Machine-learning estimates, not calculations

surrogate r2SCAN+rVV10 gives Fm-3m HoS(100) on Pm-3m SrMg(100) a separation work of 1.02 J m⁻².
surrogate r2SCAN+rVV10 gives Pm-3m BaNbO3(100) on Pm-3m Sr3SnO(100) a separation work of 1.3 J m⁻².
surrogate r2SCAN+rVV10 predicts that DyH2(111) deposited on RuGa2(010) (remark: this method failed a lab check: work of separation) has a separation work of 2.05 J m⁻².
surrogate r2SCAN+rVV10 gives HfIr3(111) deposited on Nb4AlC3(0001) a separation work of 5.51 J m⁻².